Estimated by a model fitted to DFT

surrogate r²SCAN+rVV10 gives a cubic LaZn(110)/cubic Ir₃Ge₇(110) stack a separation work of 2.65 J m⁻².
surrogate r²SCAN+rVV10 gives a cubic LaRh₂(100)/cubic LaMg(110) stack a separation work of 2.84 J m⁻².
surrogate r²SCAN+rVV10 gives a cubic LaRh₂(100)/D022 NbGa₃(001) stack a separation work of 3.55 J m⁻².
surrogate r²SCAN+rVV10 predicts that a L21 Co₂FeAl(111)/orthorhombic W₂C(101) stack has a separation work of 5.04 J m⁻².
surrogate r²SCAN+rVV10 gives P4/nmm Ta2Se(001) on Fm-3m HfB12(100) a separation work of 0.68 J m⁻².
surrogate r²SCAN+rVV10 gives a SnSe(100) (Pnma)/tetragonal ZrO₂(001) stack a separation work of 0.35 J m⁻².
surrogate r²SCAN+rVV10 gives a tetragonal Ba₂SnO₄(001)/cubic AlP(110) stack a separation work of 0.8 J m⁻².
surrogate r²SCAN+rVV10 predicts that a SiC(110) (F4̄3m)/M'-GdTaO₄(010) stack has a separation work of 1.46 J m⁻².
surrogate r²SCAN+rVV10 gives a cubic TiRu(100)/tetragonal Nb₄N₅(001) stack a separation work of 4.99 J m⁻².
surrogate r²SCAN+rVV10 predicts that R-3m LiPb(10-11) on R-3c AlF3(10-14) (remark: this method failed a lab check: work of separation) has a separation work of 0.88 J m⁻².
surrogate r²SCAN+rVV10 predicts that P63mc MoN(10-11) on P63/mmc AlTi4N3(0001) has a separation work of 4.99 J m⁻².
surrogate r²SCAN+rVV10 predicts that Fm-3m CaS(100) on Pa-3 RuTe2(100) has a separation work of 0.35 J m⁻².
surrogate r²SCAN+rVV10 gives a monoclinic ZrTe₃(001)/tetragonal ZrAl₃(001) stack a separation work of 1.16 J m⁻².
surrogate r²SCAN+rVV10 gives a trirutile ZnSb₂O₆(100)/cubic ScPtSb(110) stack a separation work of 2.74 J m⁻².
surrogate r²SCAN+rVV10 predicts that P-421c Pd4S(001) on Fm-3m Co(111) has a separation work of 3.27 J m⁻².
surrogate r²SCAN+rVV10 predicts that a cubic ZrB₁₂(110)/cubic Nb₃Ge(100) stack has a separation work of 4.46 J m⁻².
surrogate r²SCAN+rVV10 gives a monoclinic InTaO₄(110)/monoclinic Cu₂SiS₃(010) stack a separation work of 1.3 J m⁻².
surrogate r²SCAN+rVV10 predicts that a hexagonal Sr(0001)/tetragonal Bi₂O₂Se(103) stack (remark: this method failed a lab check: work of separation) has a separation work of 1.8 J m⁻².
surrogate r²SCAN+rVV10 predicts that Fm-3m Co2FeAl(100) on Im-3m Nb(100) has a separation work of 4.55 J m⁻².
surrogate r²SCAN+rVV10 gives Pna21 BiInO3(010) on F-43m InP(110) a separation work of 1.35 J m⁻².
surrogate r²SCAN+rVV10 predicts that Fm-3m CeO2(111) on F-43m GaP(111)A has a separation work of 1.44 J m⁻².
surrogate r²SCAN+rVV10 predicts that a cubic GaAs(110)/cubic RuGe(110) stack has a separation work of 1.43 J m⁻².
surrogate r²SCAN+rVV10 gives TiSi-terminated Ti₅Si₃(101̄1) with a Ce(001) overlayer (remark: this method has passed no lab check, and failed one on pairs that react) an ideal work of separation (W_sep) of 2.91 J m⁻².
surrogate r²SCAN+rVV10 predicts that a β-Ta₂N(101̄0)/hexagonal Re(101̄1) stack has a separation work of 4.78 J m⁻².
surrogate r²SCAN+rVV10 gives a TiSi₂(111) (Fddd)/bcc Nb(110) stack a separation work of 3.82 J m⁻².
surrogate r²SCAN+rVV10 gives Cmcm LaRh(010) on I4/mcm W2B(101) a separation work of 2.82 J m⁻².
surrogate r²SCAN+rVV10 gives a cubic PdCu₃(110)/MAX-phase Ti₂GaN(101̄0) stack a separation work of 2.09 J m⁻².
surrogate r²SCAN+rVV10 gives Fm-3m Ag(110) on Pnma Ca2Sn(001) (remark: this method failed a lab check: work of separation) a separation work of 1.52 J m⁻².
surrogate r²SCAN+rVV10 gives Fm-3m ScSe(100) on R-3m PtCoO2(01-12) a separation work of 2.58 J m⁻².
surrogate r²SCAN+rVV10 predicts that Fm-3m LaMg3(110) on R-3c LaAlO3(11-20) (remark: this method failed a lab check: work of separation) has a separation work of 1.77 J m⁻².
surrogate r²SCAN+rVV10 predicts that Sr(001) on BaO(110) (rock salt structure) (remark: this method failed a lab check: a work of adhesion's change between two substrates) has an ideal work of separation (W_sep) of 0.95 J m⁻².
surrogate r²SCAN+rVV10 predicts that a cubic PdCu₃(110)/rhombohedral RbTbSe₂(101̄4) stack (remark: this method failed a lab check: work of separation) has a separation work of 1.17 J m⁻².